ML estimates for possibly hypothetical materials (not simulated directly)

ML-r²SCAN+rVV10 with HSE06 band edges predicts that Fe2P-type Pd2Si (0001) on top of orthorhombic MoO3 (100) (remark: this method failed a lab check) has a Schottky barrier to the conduction band of 0.25 eV.
ML-HSE06 + SOC predicts that an Al0.1875Ga0.8125N/In0.1875Al0.5Ga0.3125N heterostructure, (10−10) orientation, at the in-plane lattice constant of ZnO (remark: this method failed a lab check) has a barrier height for holes going from Al0.1875Ga0.8125N to In0.1875Al0.5Ga0.3125N of 0.04 eV.
ML-r²SCAN+rVV10 predicts that 1L GeS supported on AuAl2 (111) has a Wad (unrelaxed) of 1.24 J/m^2.
ML-r²SCAN+rVV10 predicts that a (11-20) slab of K6NiS4 (P63mc) (from the bulk band edges) has an ionization potential (IP) of 2.30 eV.